Surrogate-model predictions

Task: estimate the ML-estimated DFT (r2SCAN) result for Sr_i migration in 4H-SiC (q = +2).
Answer: migration barrier 2.26 eV

Task: estimate the ML-DFT (r2SCAN) result for N migration by the interstitial mechanism in CaF2 (Fm-3m) (fluorite-type, charge +3).
Answer: migration barrier 0.94 eV